Output of a DFT surrogate for materials that may not exist.

We ran ML-r2SCAN+rVV10 on copper(111) on potassium tantalate (110) (cubic perovskite type) (remark: this method failed a lab check) and found that its work of separation is 0.80 J/m². When palladium(001) on lithium metasilicate (100) (lithium metasilicate type) is calculated with ML-r2SCAN+rVV10 (remark: this method failed a lab check), the work of separation is 0.71 J/m². We ran ML-r2SCAN+rVV10 on cerium(001) on scandium oxide (110) (bixbyite type) (remark: this method failed a lab check) and found that its work of separation is 1.53 J/m². When potassium(110) on barium sulfate (001) (baryte type) is calculated with ML-r2SCAN+rVV10 (remark: this method failed a lab check), the work of separation is 0.24 J/m². When aluminum(001) on cobalt monosilicide (110) (FeSi type) is calculated with ML-r2SCAN+rVV10 (remark: this method failed a lab check), the work of separation is 2.39 J/m². When Pd(111) on LaPO4(010) (monazite structure) is calculated with ML-r2SCAN+rVV10 (remark: this method failed a lab check), the work of separation is 0.71 J/m². When thallium(0001) on lanthanum aluminate (11−20) (rhombohedral perovskite type) is calculated with ML-r2SCAN+rVV10 (remark: this method failed a lab check), the work of separation is 0.54 J/m². When titanium aluminide (101) on magnesium orthosilicate (100) (olivine type) is calculated with ML-r2SCAN+rVV10 (remark: this method failed a lab check), the work of separation is 1.11 J/m². We ran ML-r2SCAN+rVV10 on Al3Sc(111) on AlPO4(10−12) (berlinite structure) (remark: this method failed a lab check) and found that its work of separation is 0.66 J/m². We ran ML-r2SCAN+rVV10 on Ni(111) on S-ended Ti2SC(0001) (211 MAX structure) (remark: this method failed a lab check) and found that its work of separation is 2.46 J/m². We ran ML-r2SCAN+rVV10 on Au(001) on C-ended W2C(110) (ζ-Fe2N structure) (remark: this method failed a lab check) and found that its work of separation is 2.36 J/m². When chromium(110) on lanthanum oxyorthosilicate (−101) (X1 oxyorthosilicate type) is calculated with ML-r2SCAN+rVV10 (remark: this method failed a lab check), the work of separation is 1.46 J/m².